Values estimated by a neural network (not simulated directly).

ML-r2SCAN+rVV10 gives Cmcm YSi(010) covered by Pbam Pb3O4(100) (remark: this method failed a lab check) a work of separation of 2.96 J/m².
ML-r2SCAN+rVV10 gives R-3m RbLaS2(0001) covered by R-3m GaGeTe(0001) (remark: this method failed a lab check) a work of separation of 0.18 J/m².
ML-r2SCAN+rVV10 predicts that P213 PtAl(110) covered by P-3m1 La2O3(01-11) (remark: this method failed a lab check) has a work of separation of 1.72 J/m².
ML-r2SCAN+rVV10 predicts that P3221 SiO2(10-10) covered by R-3m CdCN2(11-20) (remark: this method failed a lab check) has a work of separation of 1.91 J/m².
ML-r2SCAN+rVV10 gives I4/m Ba2CaWO6(101) covered by Fm-3m RaF2(111) (remark: this method failed a lab check) a work of separation of 0.70 J/m².
ML-r2SCAN+rVV10 predicts that P-4m2 Ga2AsP(100) [zincblende (110)] covered by R-3m LaCuO2(01-12) (remark: this method failed a lab check) has a work of separation of 0.82 J/m².
ML-r2SCAN+rVV10 predicts that Pnma Sb2S3(100) covered by Pm-3m KMgF3(100) (remark: this method failed a lab check) has a work of separation of 0.27 J/m².
ML-r2SCAN+rVV10 gives I4/mmm NbGa3(001) covered by Pa-3 PdAs2(100) (remark: this method failed a lab check) a work of separation of 2.20 J/m².
ML-r2SCAN+rVV10 gives R3m GeTe(11-20) on Fm-3m Ar(100), fit 3 (remark: this method failed a lab check) a work of separation of 0.13 J/m².
ML-r2SCAN+rVV10 gives P63/mmc WS2(0001) covered by P4/nmm Bi2OS2(001) (remark: this method failed a lab check) a work of separation of 0.35 J/m².
ML-r2SCAN+rVV10 predicts that I4/mcm Mo5Si3(110) covered by P4/mbm V3B2(100), fit 4 (remark: this method failed a lab check) has a work of separation of 5.33 J/m².
ML-r2SCAN+rVV10 gives Fm-3m Pt(110) on P4/mmm Sr2Nb5O9(001), fit 2 (remark: this method failed a lab check) a work of separation of 2.50 J/m².
ML-r2SCAN+rVV10 gives Pnma CaTiO3(010) covered by Fm-3m AgCl(100) (remark: this method failed a lab check) a work of separation of 1.16 J/m².
ML-r2SCAN+rVV10 predicts that R-3c InF3(11-20) covered by Fm-3m LaSe(100) (remark: this method failed a lab check) has a work of separation of 2.40 J/m².
ML-r2SCAN+rVV10 gives Pmc21 AlGaN2(010) [wurtzite (10-10)] covered by Pm-3m YAg(100), fit 4 (remark: this method failed a lab check) a work of separation of 2.84 J/m².
ML-r2SCAN+rVV10 gives P42/mnm SnO2(100) covered by P-421c Pd4Se(001) (remark: this method failed a lab check) a work of separation of 1.42 J/m².